Within ML-HSE06 with spin–orbit coupling, Ge/Si0.71875Ge0.25Sn0.03125 on Ge(110) (remark: this method failed a lab check) is found to have a conduction band step from Ge to Si0.71875Ge0.25Sn0.03125 of -0.3 eV.

the Ir3Si(001)/Ge2Sb2Te5(0001) contact was studied in ML-r2SCAN+rVV10 with HSE06 band edges (remark: this method failed a lab check), where its n-SBH equals 0.1 eV.

Within ML-r²SCAN, the neutral Ga vacancy in tetragonal Sc4MgGa5 (No. 123) (Ga-rich) is found to have an energy of formation of 0.9 eV.

Within ML-HSE06 with spin–orbit coupling, the junction between AlAs1−xSbx (x = 0.9375) and In0.6875Al0.3125As0.75Sb0.25 on Al0.5Ga0.5As0.25Sb0.75(001) (remark: this method failed a lab check) is found to have a valence band step from In0.6875Al0.3125As0.75Sb0.25 to AlAs0.0625Sb0.9375 of 0.1 eV.

Within ML-r2SCAN+U+rVV10, triclinic MnWO4·5H2O (No. 2) is found to have a bulk elastic modulus of 34 GPa.

rhombohedral Cd2TeS (No. 160) was studied in ML-r²SCAN, where its isotopically pure average lattice thermal conductivity at room temperature (r2SCAN, BTE) equals 4 W/m-K.

The (11-20) surface of HgCdS2 (P3m1) was studied in ML-r²SCAN, where its VBM depth below vacuum equals 5.9 eV.

a film of Cu(001) on ZnTiO3(0001) (ilmenite type) was studied in ML-r2SCAN+rVV10 (remark: this method failed a lab check), where its separation work equals 1.2 J m-2.